Neural-network predictions for known or invented materials (not first-principles results).

We ran ML-r2SCAN on NaHoS2 in #166 and found that its Poisson's coefficient ν is 0.224.